Estimates, from a fitted model

Columns: ML-estimated Debye characteristic temperature [K]; ML-estimated volume per atom [Å³]
AlCr3C: 600 11.4
SrLuGe: 238 28
Mg2.7Zn0.3Bi1.4925Sb0.4975Te0.01: 181 27
CdFe3N: 390 11.7
Ni1.18Rh0.82P: 380 11.8
Ni1.4Co0.6P: 409 11.0
Ce3Cu20Ge6: 302 14.7
Cu0.9Ag0.1: 319 12.3
TeCo2Al9: 424 16.6
SrTi2S2(PS4)2 (space group P21/c): 271 23
Ba2Ni3B: 197 21
RuPtP3: 451 15.0
SiSnPb: 195 30
SeSn2: 189 27
Sr2Ta2Fe3O2: 300 16.1
CePd1.66Ge2.34: 269 19.0
LaGePt3: 229 18.9
Zr(CrO4)2 (space group P2_13, #198): 371 15.7
Gd2Pd12As7: 224 16.5
Cs4Li3In9S17: 210 27
Dy12Se: 182 30
La3Zn2B2N3: 349 15.6
Na2Ge3S6: 230 24
As3O12Sb2: 396 13.9
SiLaRh: 210 21
NaB(CP)4: 228 21
Sr2Mn2ZnAs2O2 (space group I4/mmm): 260 17.9
TiNb2Ir: 357 16.3
MnSn3: 233 22
La5Sn11Rh4O3: 242 22
TiCSeS: 281 17.9
EuNd: 131 41